Surrogate-model predictions for materials that may not exist (not first-principles results):

At the ML-r²SCAN+rVV10 level, amorphous Sb29Te39S32 (remark: a learned potential made the glass) shows a density of 5.01 g/cc.
According to ML-r2SCAN, amorphous Co73Nb27 (remark: a learned potential made the glass) has a density of 8.92 g/cc.
According to ML-r²SCAN+rVV10, amorphous Nb34Sn52Sc14 (remark: a learned potential made the glass) has a density of 7.01 g/cc.
According to ML-r²SCAN+rVV10, amorphous Sb11Se81S8 (remark: a learned potential made the glass) has a density of 4.33 g/cc.